{"formula": "SrCaAg2As2", "sg": "P-3m1, no. 164", "case": "300 K", "xc": "ML-r2SCAN+rVV10", "median mean free path Λ of thermal energy carriers [nm]": 12.5}